Estimates for ideal, clean interfaces

At the surrogate r2SCAN+rVV10 level, TiGe2 (001) on top of PdCoO2 (0001) shows a work of separation (WoS) of 5.1 J m-2. According to surrogate r2SCAN+rVV10, TiRu (100) on top of PtS (101) (remark: this method failed a lab check: work of separation) has a work of separation (WoS) of 3.8 J m-2. According to surrogate r2SCAN+rVV10, InAs (111)A on top of NiTiO3 (0001) has a work of separation (WoS) of 1.2 J m-2. According to surrogate r2SCAN+rVV10, Bi2TeO5 (100) on top of Ge (100) has a work of separation (WoS) of 0.7 J m-2.